Machine-learning estimates, not calculations

Substitutional N on the O site adjacent to the Zr_Hf substitutional defect in HfSiO4 (space group I41/amd) was studied in surrogate HSE06, where its binding energy of the complex formed via N_O(+5) + Zr_Hf(0) → N_O–Zr_Hf(+5) equals -0.03 eV.

Substitutional N on the As site next to the As monovacancy in cubic BAs (space group F-43m) was studied in ML-HSE06, where its binding energy (positive if they attract) (between neutral defects) equals 0.63 eV.

Within ML-HSE06, a complex of an extra H atom between lattice sites and P substituting for Al at nearest-neighbour separation in wurtzite AlN (remark: shallow levels aren't counted) is found to have a ε(+1/-1) referenced to the valence band edge of 4.43 eV.

Within ML-predicted HSE06, the 0 state of vacancy-mediated O_As (V_As partner) in zinc-blende GaAs is found to have a hopping barrier for long-range diffusion of 2.69 eV.

Within ML-predicted HSE06, a nearest-neighbor pair of a N interstitial and P on the Ge site in SiGe, ordered as zinc blende (the real alloy is random) is found to have a binding energy (positive if they attract) (Fermi level at mid-gap) of 0.89 eV.

The nearest-neighbour pair of Ag on the Hf sublattice and the Cu_i defect in monoclinic HfO2 (space group P21/c) was studied in estimated HSE06 (remark: shallow levels aren't counted), where its transition level above valence band (+1/0) equals 0.98 eV.

A complex of Sr substituting for Y and a vacancy on the O site in bixbyite Y2O3 was studied in ML-predicted HSE06 (remark: shallow levels aren't counted), where its transition level above valence band (0/-1) equals 4.62 eV.

Substitutional Ti on the Zn sublattice beside substitutional Al on the Zn sublattice in zinc-blende ZnTe was studied in ML-estimated HSE06, where its binding energy (positive if they attract) (Al_Zn(+1) + Ti_Zn(0) → Al_Zn–Ti_Zn(+1)) equals 0.15 eV.

Cu(i)(0) in CdTe (zinc-blende) was studied in surrogate r2SCAN, where its migration barrier equals 0.35 eV.

Within estimated HSE06, the 1NN complex of one W atom in place of a host Ga atom with substitutional Ta on the Ga site in wurtzite GaN (remark: shallow levels aren't counted) is found to have a ε(+2/+1) measured down from the conduction band edge of 0.92 eV.

One H atom in an interstitial position in the first coordination shell of substitutional La on the B site in c-BN was studied in surrogate HSE06, where its defect-pair binding energy for La_B(0) + H_i(+1) → La_B–H_i(+1) equals 1.54 eV.

The Be_N-V_N pair in rock-salt ZrN was studied in estimated r2SCAN, where its migration barrier equals 3.67 eV.

Within ML-estimated r2SCAN, the +2 state of Mo interstitial in GaP (space group F-43m) (zinc-blende) is found to have a hopping barrier for long-range diffusion of 1.32 eV.

A complex of boron substituting for aluminum and a nitrogen atom at an interstitial site in θ-Al2O3 (space group C2/m) was studied in estimated HSE06, where its energy released by the reaction B_Al(0) + N_i(0) → B_Al–N_i(0) equals 0.75 eV.

A complex of an As atom occupying a Si site and a Fe atom at an interstitial site in silicon was studied in ML-HSE06 (remark: shallow levels aren't counted), where its CBM-referenced depth of ε(+2/+1) equals 0.85 eV.

A complex of the S_C substitutional defect and one F atom in place of a host C atom at nearest-neighbour separation in 4H-SiC was studied in ML-predicted HSE06 (remark: shallow levels aren't counted), where its ε(+3/+2) measured down from the conduction band edge equals 1.29 eV.